Values estimated by a neural network for possibly hypothetical materials.

ML-r²SCAN+rVV10 run on BaTe (100) (Fm-3m)/Pt3Si (11-1) (C2/m) interface (remark: this method failed a lab check) finished: work of separation = 1.4 J/m²
ML-r²SCAN+rVV10 run on R-3c LaAlO3(11-20) on P42/mnm Bi2MgO6(101) (remark: this method failed a lab check) finished: work of separation = 1.8 J/m²
ML-r²SCAN+rVV10 run on Be (0001) (P63/mmc)/YSi2 (10-10) (P6/mmm) interface (remark: this method failed a lab check) finished: work of separation = 1.9 J/m²
ML-r²SCAN+rVV10 run on FeSn2 (110) (I4/mcm)/MgB4 (001) (Pnma) interface (remark: this method failed a lab check) finished: work of separation = 2.2 J/m²
ML-r²SCAN+rVV10 run on Gd2O3 (110) (Ia-3)/PbTe (100) (Fm-3m) interface (remark: this method failed a lab check) finished: work of separation = 0.6 J/m²
ML-r²SCAN+rVV10 run on Mg (0001) (P63/mmc)/CuGaS2 (110) (I-42d) interface (remark: this method failed a lab check) finished: work of separation = 0.9 J/m²
ML-r²SCAN+rVV10 run on P63/mmc NiSb(10-11) on I4/mcm Ba3SiO5(112) (remark: this method failed a lab check) finished: work of separation = 0.9 J/m²
ML-r²SCAN+rVV10 run on RhSi (100) (P213)/SrTe (100) (Fm-3m) interface (remark: this method failed a lab check) finished: work of separation = 0.9 J/m²
ML-r²SCAN+rVV10 run on ZrTe (10-11) (P-6m2)/HgF2 (100) (P42/mnm) interface, lattice match 4 (remark: this method failed a lab check) finished: work of separation = 4.1 J/m²
ML-r²SCAN+rVV10 run on Sn (101) (I41/amd)/TeSe2 (100) (P42/mnm) interface (remark: this method failed a lab check) finished: work of separation = 0.6 J/m²
ML-r²SCAN+rVV10 run on PtCoO2 (01-12) (R-3m)/Li3Sb (111) (Fm-3m) interface (remark: this method failed a lab check) finished: work of separation = 1.5 J/m²
ML-r²SCAN+rVV10 run on Y3Ge4 (001) (Cmcm)/Si2CN4 (100) (Aea2) interface (remark: this method failed a lab check) finished: work of separation = 1.5 J/m²
ML-r²SCAN+rVV10 run on Sb2Te3 (0001) (R-3m)/SrGeO3 (11-1) (C2/c) interface (remark: this method failed a lab check) finished: work of separation = 0.3 J/m²
ML-r²SCAN+rVV10 run on BaZnOS (010) (Cmcm)/SnSe2 (0001) (P-3m1) interface (remark: this method failed a lab check) finished: work of separation = 0.3 J/m²
ML-r²SCAN+rVV10 run on P21/c Pt5Se4(001) on R3m BaTiO3(11-20) (remark: this method failed a lab check) finished: work of separation = 0.7 J/m²
ML-r²SCAN+rVV10 run on Ar (110) (Fm-3m)/Rb2PtCl6 (111) (Fm-3m) interface (remark: this method failed a lab check) finished: work of separation = 0.1 J/m²